# Predictions of a model fitted to DFT for possibly hypothetical materials (not calculations)

| formula | symmetry | system | method | remark | result |
|---|---|---|---|---|---|
| BaRhZn2 | Cmcm | (010) surface | ML-r2SCAN | - | electron work function 1.9 eV |
| Cd(0001)/Hf-terminated orthorhombic perovskite-structured SrHfO₃(010) interface | - | - | ML-r2SCAN+rVV10 with HSE06 band edges | - | n-type SBH 2.3 eV |
| Rh(001)/litharge-structured PbO(001) interface | - | - | ML-r2SCAN+rVV10 with HSE06 band edges | - | n-type SBH 0.8 eV |
| monoclinic CaGa₂O₄ | - | temp. 300 K | ML-r2SCAN | - | lattice thermal conductivity without isotope scattering 2.1 W/(m K) |
| C2/c CaAl₄O₇(110)/Fm3̄m CaO(100) stack | - | - | ML-r2SCAN+rVV10 | this method failed a lab check | ideal work of separation (W_sep) 1.6 J/m2 |
| EuInGe2O7 | I-42m | - | ML-r2SCAN | - | effective mass of electrons 17 m_e |
| Ga₀.₂₅Al₀.₇₅As/Ga₀.₉₃₇₅Al₀.₀₆₂₅As heterostructure (substrate: GaAs(001)) | - | - | ML-HSE06 with spin–orbit coupling | this method failed a lab check | conduction band discontinuity ΔE_c (positive if higher in Al₀.₀₆₂₅Ga₀.₉₃₇₅As) -0.2 eV |
| Sr₂GaNbO₆ | P2₁/c, No. 14 | - | ML-r2SCAN | - | bulk modulus B_0 175 GPa |
| Ca₉As₂S₆ | P3̄1m, No. 162 | missing sulfur atom | ML-r2SCAN with HSE06 band edges | further charges may be stable | E(0/-) - E_VBM 1.7 eV |
| MgFeRu₂C(111) surface | Fm3̄m, No. 225 | - | ML-r2SCAN | - | specific surface energy 2.1 J/m2 |
| PbGe₀.₇₅Ti₀.₂₅O₃/PbTiO₃ heterostructure (substrate: Sr₀.₅Ca₀.₅SnO₃(001)) | - | - | an ML model of a dielectric-dependent hybrid with spin–orbit coupling | this method failed a lab check | valence band discontinuity ΔE_v (positive if higher in PbTi₀.₂₅Ge₀.₇₅O₃) -0.3 eV |
| 1L GaS/Al(110) interface | - | - | ML-r2SCAN+rVV10 with HSE06 band edges | this method failed a lab check | n-type SBH 0.5 eV |
| GdRhCl₆ | C2, No. 5 | - | ML-r2SCAN+rVV10 | - | effective mass of a hole (m*_h) 3 m_e |
| ZrTi₄B₂ | Cmmm, No. 65 | - | ML-r2SCAN | - | unscreened plasma frequency 3.5 eV |
| SrBiS₂F(001) surface | P4/nmm, No. 129 | from the bulk band edges | ML-HSE06 | - | VBM depth below vacuum 5.6 eV |
| ReO3 on AlAs(001) | - | - | ML-r2SCAN with HSE06 band edges | this method failed a lab check | n-type SBH 1.5 eV |
| PrZr₂Si₂C(012) surface | Pm, No. 6 | - | ML-PBEsol | - | specific surface energy 1.6 J/m2 |
| RbAu₂PaS₄(001) surface | Cmcm, No. 63 | - | ML-r2SCAN | - | VBM depth below vacuum 4.5 eV |
| Pb₂Ca(Se₂)₂ | P1, No. 1 | - | ML-r2SCAN+rVV10 | - | formation enthalpy -0.9 eV/atom |
| Li₂PaBr₆ | P3̄1m, No. 162 | - | ML-HSE06 | - | predicted bandgap energy 3.3 eV |
| TlCdMoF₆ | P3̄1c, No. 163 | temp. 300 K | ML-r2SCAN+U | - | lattice thermal conductivity without isotope scattering 0.8 W/(m K) |
| CuHgTeI | Pna2₁, No. 33 | - | ML-HSE06 | - | predicted bandgap energy 1.7 eV |
| Na8LiAg3Sb4O16 | C2/c | - | ML-r2SCAN | - | formation enthalpy -1.6 eV/atom |
| BaLaCuSe₃(131) surface | Cmcm, No. 63 | - | ML-RPBE | - | RPBE adsorption energy of CO -0.4 eV |